# ML estimates for possibly hypothetical materials (not calculations)

crystal	space group	theory	plasma frequency [eV]
Ag₂RuF₈	#12	ML-DFT (r2SCAN)	1.2
MgIn₂Bi	#123	ML-r2SCAN+rVV10	7.5
TaNb14V	P4/mmm	ML-DFT (r2SCAN)	6.1
Hf₂ZrTaCo₈	#160	ML-DFT (r2SCAN)	2.7
Ca2IrRbGa	R3m	ML-DFT (r2SCAN)	3.3
BaAu₁₀Al₂	#69	ML-DFT (r2SCAN)	4.6
BaZn2Ga2	P4/nmm	ML-DFT (r2SCAN)	5.2
TaMo₅	#12	ML-DFT (r2SCAN)	7.1